Estimates for ideal, clean interfaces

the tetragonal NbRu(101)/cubic CoSi(100) interface was studied in surrogate r2SCAN+rVV10, where its work of interfacial separation equals 4.34 J/m². Within surrogate r2SCAN+rVV10, the cubic Ca(111)/tetragonal CuInS₂(101) interface (remark: this method failed a lab check: work of separation) is found to have a work of interfacial separation of 2.22 J/m². the orthorhombic AlInN₂(100) [wurtzite (11-20)]/hexagonal CuScO₂(112̄2) interface was studied in surrogate r2SCAN+rVV10, where its work of interfacial separation equals 2.79 J/m². a Pt₃Sn(111) coating on MnP-structured NiGe(011) was studied in surrogate r2SCAN+rVV10 (remark: this method has passed no lab check, and failed one on pairs that react), where its work of separation (WoS) equals 2.59 J/m². the cubic Rb₂TeCl₆(110)/orthorhombic CaPtO₃(110) interface was studied in surrogate r2SCAN+rVV10, where its work of interfacial separation equals 0.72 J/m². Within surrogate r2SCAN+rVV10, P6/mmm TaB2(10-11) on Pm-3m YPt3(100) is found to have a work of interfacial separation of 3.78 J/m². Within surrogate r2SCAN+rVV10, CuPd(110) on PbWO4(001) (scheelite structure) (remark: this method failed a lab check: a work of adhesion's change between two substrates) is found to have a work of separation (WoS) of 0.9 J/m². Within surrogate r2SCAN+rVV10, the trigonal Ag₂F(101̄0)/hexagonal Zr₃Al₃C₅(0001) interface is found to have a work of interfacial separation of 3.29 J/m². Within surrogate r2SCAN+rVV10, P-3m1 PtSe2(0001) on P63/mmc Ho(10-11) is found to have a work of interfacial separation of 2.64 J/m². the cubic NdSe(100)/trigonal Ac₂O₃(0001) interface was studied in surrogate r2SCAN+rVV10 (remark: this method failed a lab check: work of separation), where its work of interfacial separation equals 0.95 J/m². Within surrogate r2SCAN+rVV10, the orthorhombic NiB(010)/cubic ZnAl₂O₄(100) interface (remark: this method failed a lab check: work of separation) is found to have a work of interfacial separation of 1.17 J/m². Within surrogate r2SCAN+rVV10, the tetragonal LiOH(001)/hexagonal MoSe₂(0001) interface is found to have a work of interfacial separation of 0.21 J/m².